# Properties predicted by machine learning for possibly hypothetical materials (not first-principles results)

- a-Al0.8Zr0.2O1.37N0.15 deposited on InAlAs2: ML-r²SCAN with hybrid band edges (remark: a learned potential made the glass; this method failed a lab check) conduction band offset of Al0.8Zr0.2O1.37N0.15 with respect to InAlAs2 1.8 eV
- a-Al0.8Sn0.2O1.6 deposited on 1L-MoS2: ML-r²SCAN with hybrid band edges (remark: a learned potential made the glass; this method failed a lab check) conduction band offset of Al0.8Sn0.2O1.6 with respect to MoS2 0.7 eV
- a-Ga0.5Si0.5O1.07N0.46 deposited on InAs: ML-r²SCAN with hybrid band edges (remark: a learned potential made the glass; this method failed a lab check) conduction band offset of Ga0.5Si0.5O1.07N0.46 with respect to InAs 2.8 eV
- a-B2Sn2O7 deposited on GaN: ML-r²SCAN with hybrid band edges (remark: a learned potential made the glass; this method failed a lab check) conduction band offset of B2Sn2O7 with respect to GaN 0.2 eV